Machine-learning estimates, not calculations

ML-estimated HSE06 gives substitutional B on the Ga site adjacent to one Nb atom in place of a host Ga atom in α-GaN a charge-conserving binding energy for B_Ga(0) + Nb_Ga(0) → B_Ga–Nb_Ga(0) of 0.3 eV.
ML-HSE06 predicts that substitutional Mo on the Hf site immediately neighbouring Sc occupying one Hf site in ferroelectric orthorhombic HfO2 has a charge-conserving binding energy for Mo_Hf(+2) + Sc_Hf(0) → Mo_Hf–Sc_Hf(+2) of 0.14 eV.